Neural-network predictions for materials that may not exist

formula  symmetry  theory  figure of merit ρλ along the optimal transport axis [×10⁻¹⁶ Ω m²]
monoclinic GeNi8Sc2  C2/m, monoclinic  ML-r²SCAN  12
ScTi2Mn8Cu3Sn6Rh4  P4/mmm  ML-r²SCAN  20
triclinic Ag3Au2  P-1, triclinic  ML-r²SCAN  10
rhombohedral As3GeS4Y8  R-3m, rhombohedral  ML-r²SCAN  20
tetragonal Ag2BrF8  I422, tetragonal  ML-r²SCAN  33
orthorhombic In3SnY2  Pmm2, orthorhombic  ML-r²SCAN  16
rhombohedral Al2MgSr4  R-3m, rhombohedral  ML-r²SCAN  33
La3O2Te2  C2/m  ML-r²SCAN  30